These calculated values have been blurred a little, so none is exact

Within approximate DFT-HSE06, a gallium dopant on a hafnium site next to a lanthanum dopant on a hafnium site (Ga_Hf–La_Hf) in ordered Hf0.5Zr0.5O2 in Pc, no. 7 (chemically ordered alloy) (remark: the host may rearrange around Ga_Hf–La_Hf(0)) is found to have a (0/2-) level relative to the valence band maximum of 1.44 eV.
The calcium vacancy next to the fluorine vacancy (V_Ca–V_F) in calcium fluoride in Fm-3m, no. 225 was studied in approximate DFT-HSE06, where its (-/2-) level relative to the valence band maximum equals 9.32 eV.
Within approximate DFT-HSE06, a silicon dopant on a hafnium site next to the oxygen vacancy (Si_Hf–V_O) in baddeleyite-type hafnium oxide is found to have a (-/2-) level relative to the valence band maximum of 4.98 eV.
Within approximate DFT-HSE06, La vacancy in rhombohedral LaAlO3 in R-3c is found to have a (-/2-) level relative to the valence band maximum of 0.32 eV.
A boron dopant on a silicon site next to a magnesium dopant on a silicon site (B_Si–Mg_Si) in α-quartz silica was studied in approximate DFT-HSE06, where its (-/2-) level relative to the valence band maximum equals 3.54 eV.
A gallium-on-arsenic antisite next to a sulfur dopant on an arsenic site (Ga_As–S_As) in gallium arsenide was studied in approximate DFT-HSE06, where its (0/-) level relative to the valence band maximum equals 0.1 eV.
Ge on Zr's site next to Si on Zr's site in monoclinic ZrO2 in P21/c was studied in approximate DFT-HSE06, where its (0/2-) level relative to the valence band maximum equals 4.06 eV.
Within approximate DFT-HSE06, a nitrogen dopant on an oxygen site next to a zirconium dopant on a lanthanum site (N_O–Zr_La) in hexagonal lanthanum oxide (remark: the host may rearrange around N_O–Zr_La(+5); N_O–Zr_La(+5) may not be converged) is found to have a (5+/3+) level relative to the valence band maximum of 1.74 eV.
Within approximate DFT-HSE06, a zinc dopant on a copper site next to a zinc dopant on a copper site (Zn_Cu–Zn_Cu) in cuprous oxide in Pn-3m, no. 224 (remark: the host may rearrange around Zn_Cu–Zn_Cu(-1)) is found to have a (0/-) level relative to the valence band maximum of 1.51 eV.
Within approximate DFT-HSE06, a gallium interstitial (Ga_i) in gallium nitride is found to have a (3+/2+) level relative to the valence band maximum of 1.56 eV.
A silicon dopant on a boron site next to the nitrogen vacancy (Si_B–V_N) in boron nitride in F-43m, no. 216 was studied in approximate DFT-HSE06, where its (-/2-) level relative to the valence band maximum equals 4.55 eV.
Within approximate DFT-HSE06, C on N's site next to a vacancy of N in Si2N2O in Cmc21 (remark: C_N–v_N(+1) can rearrange into a lower defect; C_N–v_N(0) can rearrange into a lower defect; C_N–v_N can rearrange into a lower defect) is found to have a (+/0) level relative to the valence band maximum of 1.8 eV.
A tellurium dopant on a phosphorus site next to the gallium vacancy (Te_P–V_Ga) in gallium phosphide was studied in approximate DFT-HSE06, where its (-/2-) level relative to the valence band maximum equals 0.69 eV.
Within approximate DFT-HSE06, an interstitial hydrogen atom next to an interstitial hydrogen atom (H_i–H_i) in rutile (titanium dioxide) (remark: sensitive to the host's soft mode) is found to have a (2+/0) level relative to the valence band maximum of 2.94 eV.
The zinc vacancy (V_Zn) in zinc selenide was studied in approximate DFT-HSE06, where its (0/-) level relative to the valence band maximum equals 0.31 eV.
An arsenic dopant on a silicon site next to the silicon vacancy (As_Si–V_Si) in zincblende Si0.5Ge0.5 (chemically ordered alloy) was studied in approximate DFT-HSE06 (remark: As_Si–v_Si(-2) can rearrange into a lower defect; As_Si–v_Si(-3) can rearrange into a lower defect), where its (2-/3-) level relative to the valence band maximum equals 0.95 eV.
Within approximate DFT-HSE06, an yttrium dopant on an aluminum site next to the aluminum vacancy (Y_Al–V_Al) in corundum (alumina) (remark: Y_Al–v_Al can rearrange into a lower defect) is found to have a (0/-) level relative to the valence band maximum of 1.18 eV.
A hafnium dopant on an aluminum site (Hf_Al) in aluminum nitride was studied in approximate DFT-HSE06, where its (+/0) level relative to the valence band maximum equals 4.55 eV.
Within approximate DFT-HSE06, a silver dopant on a zinc site next to an aluminum dopant on a zinc site (Ag_Zn–Al_Zn) in zinc oxide is found to have a (+/0) level relative to the valence band maximum of 0.58 eV.
Within approximate DFT-HSE06, Mg on C's site next to O on C's site in C in Fd-3m is found to have a (-/2-) level relative to the valence band maximum of 3.83 eV.
Within approximate DFT-HSE06, the vacancy next to an interstitial hydrogen atom (V_Ge–H_i) in germanium (remark: at or just beyond a band edge in HSE06) is found to have a (+/0) level relative to the valence band maximum of -0.24 eV.
An interstitial hydrogen atom next to an interstitial hydrogen atom (H_i–H_i) in hafnon (hafnium silicate) was studied in approximate DFT-HSE06, where its (0/2-) level relative to the valence band maximum equals 5.37 eV.